ML-r²SCAN gives Te5Zn2Sb (I4/mmm, no. 139) a plasma energy ħω_p of 5.35 eV.
ML-r²SCAN gives Ca2N2S (C2/c) an effective mass of a hole (m*_h) of 2.14 mₑ.
ML-r2SCAN+rVV10 with HSE06 band edges gives 1L TiS3 in contact with ZrSiSe (remark: this method failed a lab check) a Schottky barrier Φ_n of 0.35 eV.
ML-r2SCAN+U+rVV10 gives the (010) Gd2WO6 surface (Cm, no. 8) an IP of 6.50 eV.